Machine-learning estimates for possibly hypothetical materials (not calculations):

compound & space group & method & r2SCAN gap without SOC [eV] \\
\hline
SbCl5 & P4/n & ML-r2SCAN & 1.95 \\